A fitted model's guesses for known or invented materials (not first-principles results):

Task: estimate the ML-DFT-r2SCAN result for Au1 Sr2 Zn3 in P4/mmm, no. 123.
Answer: bulk modulus 41.8 GPa